formula & space group & theory & universal anisotropy index (5G_V/G$_R$ + K$_V$/K$_R$ − 6) \\
\hline
Ho$_2$ReB$_6$ & #55 & ML-r2SCAN meta-GGA & 0.06 \\
LiCrAs2O7 & P21 & ML-r²SCAN+U & 0.6 \\
Zr2TiPd4Sb4 & I-42m & ML-r2SCAN meta-GGA & 0.23 \\
Ni$_2$AuFe$_3$(PO$_4$)$_6$ & #146 & ML-r²SCAN+U & 0.19 \\
Ba2Ag3Zn4Ga & P-4m2 & ML-r2SCAN meta-GGA & 3 \\
Cs7NaPr8Zn8S24 & Cmcm & ML-r²SCAN+rVV10 & 0.3 \\
La$_2$Au$_4$Zn$_3$Ni & #115 & ML-r2SCAN meta-GGA & 2.3 \\
La$_2$Y$_7$In$_8$Ga$_5$Sn$_2$ & #123 & ML-r2SCAN meta-GGA & 0.4 \\
BaCo$_3$O$_6$ & #63 & ML-r2SCAN meta-GGA & 5 \\
Cd$_2$Cu$_2$Se$_3$S & #10 & ML-r2SCAN meta-GGA & 1.7 \\
Zr$_3$MgC$_4$ & #71 & ML-r2SCAN meta-GGA & 0.10 \\
Hf4Ta3Ga9 & R3 & ML-r2SCAN meta-GGA & 0.17 \\
Ti4Al2SnSb2Rh9 & Cmmm & ML-r2SCAN meta-GGA & 0.7 \\
Na2TiF6 & P42/mnm & ML-r2SCAN meta-GGA & 1.3 \\
Ta$_3$CoC$_4$ & #71 & ML-r2SCAN meta-GGA & 0.14 \\
Nb2PS10 & P21212 & ML-r²SCAN+rVV10 & 2.9 \\
Ba$_7$B$_4$Se$_{13}$ & #15 & ML-r²SCAN+rVV10 & 0.24 \\
Y$_2$Al$_{12}$Pd$_3$PtRh$_2$ & #146 & ML-r2SCAN meta-GGA & 0.06 \\
Zr$_4$InB & #10 & ML-r2SCAN meta-GGA & 1.0 \\
Gd$_2$MgGeSi & #12 & ML-r2SCAN meta-GGA & 0.19 \\
Ca2Cu4GeSi3 & P-4m2 & ML-r2SCAN meta-GGA & 0.18 \\
CsBC$_3$BrF$_9$ & #198 & ML-r2SCAN meta-GGA & 0.3 \\
La$_2$ScPt$_4$Ge$_3$ & #115 & ML-r2SCAN meta-GGA & 2.1 \\
NiAg$_6$Au & #123 & ML-r2SCAN meta-GGA & 1.4 \\
PtCuZn4 & C2/m & ML-r2SCAN meta-GGA & 6 \\
La$_3$CoC & #11 & ML-r2SCAN meta-GGA & 4 \\
PtC & #216 & ML-r2SCAN meta-GGA & 2.6 \\
SrPdAl3 & I4mm & ML-r2SCAN meta-GGA & 0.28 \\
Rb3CoO2 & Pnma & ML-r2SCAN meta-GGA & 0.9 \\
CeTiO$_4$ & #141 & ML-r²SCAN+U & 4 \\
Pd29Se4 & P-42m & ML-r²SCAN+rVV10 & 1.4 \\
Cr$_3$Si & #223 & ML-r2SCAN meta-GGA & 0.05 \\